Surrogate-model predictions

beta-Ga2O3 [C2/m], Se on O's site next to Y on Ga's site by ML-predicted HSE → E_b for (Se_O–Y_Ga)× formed from Se_O× + Y_Ga× (positive = bound) -0.26 eV
bixbyite indium(III) oxide [Ia3̄], tantalum-for-indium substitution next to a scandium-for-indium substitution by ML-predicted HSE → E_b for (Sc_In–Ta_In)•• formed from Sc_In× + Ta_In•• (positive = bound) 0.15 eV
InGaZnO4 [P2/m], Y on Ga's site next to interstitial Co, an ordered alloy by estimated HSE → E_b for (Y_Ga–Coᵢ)• formed from Y_Ga× + Coᵢ• (positive = bound) 0.14 eV
monoclinic zirconium dioxide, oxygen vacancy next to a tin-for-zirconium substitution by estimated HSE (remark: shallow levels aren't counted) → E(2+/0) - E_VBM 3.06 eV
zincblende zinc sulphide, zinc vacancy next to a potassium-for-zinc substitution by ML-estimated HSE → E_b for Fermi energy at the valence band edge (positive = bound) 1.77 eV
ceria (cerium dioxide), gallium-for-cerium substitution next to an aluminum-for-cerium substitution by surrogate HSE (remark: shallow levels aren't counted) → E_CBM - E(0/2-) 2.35 eV
cubic Sc2O3 [Ia-3], Nb on Sc's site next to a vacancy of O by ML-HSE (remark: shallow levels aren't counted) → E(2+/+) - E_VBM 3.71 eV
zincblende Si₀.₅Ge₀.₅, copper interstitial next to a tin-for-germanium substitution, an ordered alloy by ML-predicted HSE (remark: shallow levels aren't counted) → E(+/-) - E_VBM 1 eV
GaP [F-43m], vanadium migration by the interstitial mechanism, zinc-blende, charge +1 by estimated HSE → migration barrier 1.03 eV
monoclinic hafnia, tungsten-for-hafnium substitution next to a carbon-for-hafnium substitution by surrogate HSE (remark: shallow levels aren't counted) → acceptor ionization energy (0/-) 4 eV
rutile titanium dioxide [P4₂/mnm], fluorine interstitial next to a selenium-for-oxygen substitution by estimated HSE → E_b for (Se_O–Fᵢ)• formed from Se_O•• + Fᵢ′ (positive = bound) 0.62 eV
diamond cubic silicon [Fd3̄m], substitutional selenium impurity next to a substitutional antimony impurity by ML-HSE → E_b for (Sb_Si–Se_Si)• formed from Sb_Si• + Se_Si× (positive = bound) 0.65 eV
2H-tungsten diselenide, lithium interstitial next to a boron-for-tungsten substitution by estimated HSE (remark: shallow levels aren't counted) → E_CBM - E(0/-) 1.18 eV
zincblende indium phosphide [F4̄3m], scandium-for-indium substitution next to a phosphorus-on-indium antisite by estimated HSE → E_b for neutral defects (positive = bound) 0.15 eV
quartz (silica) [P3₂21], fluorine interstitial next to a rhenium-for-silicon substitution by ML-predicted HSE → E_b for Fermi energy at the valence band edge (positive = bound) 0.19 eV
HfZrO4 [Pc], Ga on O's site next to interstitial F, an ordered alloy by ML-predicted HSE (remark: shallow levels aren't counted) → E_CBM - E(2+/0) 2.6 eV
CaF2 [Fm-3m], Zn on Ca's site next to interstitial F by estimated HSE → E_b for (Zn_Ca–Fᵢ)′ formed from Zn_Ca× + Fᵢ′ (positive = bound) 0.39 eV
molybdenite (molybdenum disulphide) [P6₃/mmc], tantalum-for-molybdenum substitution next to a lithium-for-molybdenum substitution by ML-estimated HSE (remark: shallow levels aren't counted) → acceptor ionization energy (0/-) 0.22 eV
2H-WS2 [P63/mmc], Si on W's site next to Ta on W's site by surrogate HSE → E_b for (Si_W–Ta_W)′′ formed from Si_W′ + Ta_W′ (positive = bound) -0.47 eV
4H-silicon carbide, potassium interstitial next to a tellurium-for-silicon substitution by ML-estimated HSE → E_b for (Te_Si–Kᵢ)• formed from Te_Si× + Kᵢ• (positive = bound) 0.43 eV
cubic zinc selenide, zinc vacancy next to a strontium-for-zinc substitution by surrogate HSE → E_b for (Sr_Zn–V_Zn)× formed from Sr_Zn× + V_Zn× (positive = bound) 0.64 eV
rhombohedral LaAlO3 [R-3c], Ba on La's site next to Si on Al's site by surrogate HSE → E_b for (Ba_La–Si_Al)• formed from Ba_La× + Si_Al• (positive = bound) 0.09 eV
HfSiO₄ (hafnium silicate) [I4₁/amd], manganese interstitial next to a silicon vacancy by estimated HSE → E_b for neutral defects (positive = bound) 7.73 eV
wurtzite aluminum nitride [P6₃mc], zirconium-for-aluminum substitution next to a chlorine-for-nitrogen substitution by surrogate HSE → E_b for neutral defects (positive = bound) 1.35 eV
wurtzite gallium nitride [P6₃mc], tungsten-for-gallium substitution next to an aluminum-for-gallium substitution by surrogate HSE → E_b for Fermi energy at the valence band edge (positive = bound) -0.14 eV
wurtzite ZnO [P63mc], Te on O's site next to Te on O's site by estimated HSE (remark: shallow levels aren't counted) → E(+/0) - E_VBM 0.93 eV
zincblende gallium antimonide [F4̄3m], gold interstitial migration, charge state -1 by surrogate HSE → migration barrier 0.75 eV
rutile GeO2 [P42/mnm], As on O's site next to Ga on Ge's site by estimated HSE (remark: shallow levels aren't counted) → E(-/2-) - E_VBM 2.88 eV
tetragonal STO [I4/mcm], nickel interstitial migration, charge state +3 by estimated r²SCAN → migration barrier 2.14 eV
zincblende boron nitride [F4̄3m], germanium interstitial migration, charge state -2 by ML-r²SCAN → migration barrier 2.46 eV
α-aluminum oxide, interstitial oxygen next to a tin-for-aluminum substitution by ML-predicted HSE → E_b for (Sn_Al–Oᵢ)• formed from Sn_Al• + Oᵢ× (positive = bound) -0.01 eV
Cu2O [Pn-3m], Br migration by the interstitial mechanism, cuprite, charge +1 by ML-estimated HSE → migration barrier 0.46 eV